A fitted model's guesses for real and hypothetical materials:

When MgMn₂F₆ (R3, #146) is calculated with ML-r2SCAN+U, the largest site-resolved magnetic moment is 4.2 μB.
We ran ML-r²SCAN on BaIn₃Hg₂B₉O₂₁ (Immm, #71) (at T = 300 K) and found that its median mean free path of heat-carrying phonons is 17.5 nm.